Machine-learning estimates, not calculations

| formula | space group | case | functional | binding energy (positive if they attract) (Zr_Hf(-1) + K_i(+1) → Zr_Hf–K_i(0)) [eV] |
|---|---|---|---|---|
| o-HfO<sub>2</sub> | Pca2<sub>1</sub>, orthorhombic | substitutional Zr impurity at the Hf site complexed with K in an interstitial position (Zr<sub>Hf</sub>–K<sub>i</sub>) | ML-predicted HSE06 | 0.41 |